Surrogate-model predictions

Formula	Theory	Remark	Work of separation [J m⁻²]
tetragonal Ta$_2$Se (001) deposited on cubic Xe (100)	ML-r2SCAN+rVV10	this method failed a lab check: work of separation	0.17
cubic PaIr$_3$ (110) deposited on rhombohedral KSmS$_2$ (10$\bar{1}$4)	ML-r2SCAN+rVV10	this method failed a lab check: work of separation	1.83
cubic YP (100) deposited on rhombohedral NaHoS$_2$ (10$\bar{1}$4)	ML-r2SCAN+rVV10	this method failed a lab check: work of separation	1.35
hexagonal NbN (10$\bar{1}$0) deposited on orthorhombic CoGe$_2$ (110)	ML-r2SCAN+rVV10	-	2.09
cubic TmIn$_3$ (110) deposited on orthorhombic W$_2$C (111)	ML-r2SCAN+rVV10	-	3.29
tetragonal Fe$_2$B (211) deposited on cubic Mo (100)	ML-r2SCAN+rVV10	-	4.97
Pnma Pd3B(001) on I-4 Cu2ZnSnSe4(100)	ML-r2SCAN+rVV10	this method failed a lab check: work of separation	1.59
cubic Cu (100) deposited on cubic ZnSe$_2$ (110)	ML-r2SCAN+rVV10	this method failed a lab check: work of separation	1.91
cubic TaIr$_3$ (100) deposited on tetragonal TiAl$_3$ (101)	ML-r2SCAN+rVV10	-	5.01
hexagonal Hf (0001) deposited on orthorhombic CsPbBr$_3$ (010)	ML-r2SCAN+rVV10	this method failed a lab check: work of separation	1.92
hexagonal LiPd (10$\bar{1}$0) deposited on cubic Rh$_2$P (111)	ML-r2SCAN+rVV10	-	2.71
tetragonal AgGaTe$_2$ (103) deposited on monoclinic Ga$_4$GeO$_8$ (001)	ML-r2SCAN+rVV10	-	0.5